Estimates, from a fitted model

Columns: ML-estimated conductivity effective mass of electrons [m₀]; ML-estimated characteristic Debye temperature [K]; ML-estimated shear modulus [GPa]
In2GaAs2P 0.051 284 34.9
InGaCo2O5 0.319 450 60
Hg3N2 (mercuric nitride) 0.181 140 19.0
GaAs0.96Bi0.04 0.0457 329 44.6
RbHgSb 0.0497 142 13.2
Ce2TiGeS7 2.85 289 27.8
SbBr7 0.61 113 4.96
Al2Fe2.96Co0.04Si3 2.82 639 105